Estimates, from a fitted model

Columns: ML-estimated incompressibility [GPa]; ML-estimated formation enthalpy [eV per atom]; ML-estimated mean atomic volume [Å^3]; ML-estimated Debye temperature [K]
Mo3Cd4.31Te2.69 = 53, -0.13, 23.0, 178
Mg0.19Ni0.81O = 182, -1.61, 9.16, 636
CoPt3Al = 233, -0.58, 13.98, 298
Cs3Mn3NdP4 = 30.0, -0.81, 27.3, 207
YbSi2As2 = 69, -0.60, 21.2, 297
Pb3Dy4O9 = 80, -2.76, 16.32, 269
Mn2FeH6 = 79, -0.12, 7.22, 556
LuZn2W = 118, -0.14, 17.46, 277
Nd0.01Gd0.99CoO2.968 = 181, -2.60, 10.57, 470
Al3Te4 = 26.4, -0.66, 31.7, 197
CeTe2Se8 = 26.9, -0.50, 28.0, 173
K3LaF6 = 33.5, -3.56, 19.34, 286
ZrInRuC = 164, -0.52, 15.37, 354
La2S2O7 = 87, -2.72, 13.60, 383
Dy2Pb2O7 = 167, -2.34, 13.60, 374
Sm1.99Y0.01Os2O7 = 189, -2.41, 12.42, 422
CeS3 = 56, -1.63, 22.1, 278
Ba3MnV2O9 = 92, -2.93, 14.51, 366
La3BiO6 = 100, -3.08, 17.41, 310
K2Al3SbO8 = 66, -2.76, 14.81, 442
Cmc21 Ni4Ge2O7(OH)2 = 108, -1.49, 10.01, 504
ClN = 5.8, 0.16, 24.1, 143
GdFe2O4 = 134, -2.39, 12.54, 433
KYPd2O6 = 147, -1.61, 12.08, 444